Values estimated by a neural network for materials that may not exist

film of Al4C3(0001) [R-3m] on Si3N4(0001) [P63/m] | ML-r2SCAN+rVV10 with HSE06 band edges | valence band lineup (film measured from the substrate) 0.31 eV
film of InSe(0001) [R3m] on Zn2SnO4(101) [Imma] [spinel (111)] | ML-r2SCAN+rVV10 with HSE06 band edges | valence band lineup (film measured from the substrate) 0.15 eV
Fm-3m Tl2PtCl6(111) on Pnma Ca2GeO4(101), fit 2 | ML-r2SCAN+rVV10 with HSE06 band edges | valence band lineup (film measured from the substrate) -0.69 eV
Fm-3m BaO(100) on F-43m GaN(110) | ML-r2SCAN+rVV10 with HSE06 band edges | valence band lineup (film measured from the substrate) -0.50 eV
film of CdS(110) [F-43m] on CaIn2P2(10-10) [P63/mmc] | ML-r2SCAN+rVV10 with HSE06 band edges | valence band lineup (film measured from the substrate) -2.43 eV
film of InSe(0001) [R3m] on Ca3BN3(110) [P4/mmm] | ML-r2SCAN+rVV10 with HSE06 band edges | valence band lineup (film measured from the substrate) -1.28 eV
film of InP(110) [F-43m] on NaInSe2(11-20) [R-3m], coincidence cell 2 | ML-r2SCAN+rVV10 with HSE06 band edges | valence band lineup (film measured from the substrate) 0.75 eV
film of SrCl2(110) [Fm-3m] on SiO2(110) [I-42d] | ML-r2SCAN+rVV10 with HSE06 band edges | valence band lineup (film measured from the substrate) 1.41 eV